{"compound": "As2 Ca2 O1 Sr2", "space_group": "I4/mmm", "method": "ML-HSE", "electronic polarizability α_e [Å³ per formula unit]": 25.9}
{"compound": "Al1 In1 Po3", "space_group": "Cmc21", "method": "ML-r²SCAN and r²SCAN+rVV10", "electronic polarizability α_e [Å³ per formula unit]": 35.9}
{"compound": "N2 O3 Sc4", "space_group": "C2/m", "method": "ML-HSE", "electronic polarizability α_e [Å³ per formula unit]": 15.4}
{"compound": "In1 O6 Sc1 Zn3", "space_group": "P21", "method": "ML-HSE", "electronic polarizability α_e [Å³ per formula unit]": 15.9}
{"compound": "Ge3 Mg1 O7", "space_group": "Pc", "method": "ML-r²SCAN+U and HSE06", "electronic polarizability α_e [Å³ per formula unit]": 12.2}
{"compound": "Ga4 In4 Mg4 S1 Se3 Te12", "space_group": "P1", "method": "ML-r²SCAN and r²SCAN+rVV10", "electronic polarizability α_e [Å³ per formula unit]": 85}
{"compound": "YNb3Ga2Te6Se6", "space_group": "P-1", "method": "ML-r²SCAN and r²SCAN+rVV10", "electronic polarizability α_e [Å³ per formula unit]": 83}
{"compound": "Cd1 La2 S4", "space_group": "Fd-3m", "method": "ML-HSE", "electronic polarizability α_e [Å³ per formula unit]": 27.6}